The numbers that follow are not calculations or measurements: all are machine-learned estimates of what the specified method would give. Some random noise has been added.

Next is the zirconium-beryllium pair (Zr_Zn–Be_Zn) in zinc(II) selenide, where surrogate HSE06 puts the binding energy (neutral pair from neutral constituents, positive if bound) at 0.6 eV.
Surrogate HSE06 predicts the binding energy (positive if they attract) (between neutral defects) for Na on Ti's site next to interstitial Pt in tetragonal SrTiO3 (I4/mcm) to be 4.2 eV.
The binding energy (positive if they attract) (between neutral defects) that surrogate HSE06 assigns to the H-N pair (H_i–N_O) in cubic Sc2O3 is about 4.4 eV.
Method: surrogate r2SCAN; property: relaxed work of adhesion; structure: the Rh(111)/IrO2(110) stack with 6.7 atoms/nm² of H between the layers (remark: not checked against measurements); value: 1.11 J/m^2.
System: a single Au interstitial at the boundary between Ge(001) and a film of Sn (white tin) (remark: an idealized interface); functional: surrogate r2SCAN; interfacial dopant segregation energy: -2.9 eV.
In this work, the binding energy for neutral defects (isolated defects minus complex) for a zinc interstitial defect next to lanthanum on the magnesium site in MgO at the surrogate HSE06 level is 1.7 eV.
We report the surrogate HSE06 pair binding energy (neutral pair from neutral constituents, positive = bound) for a defect pair of a Cl interstitial defect and a substitutional Zn impurity at the Ti site (Cl_i–Zn_Ti) in antiferrodistortive TiSrO3 as 1.2 eV.
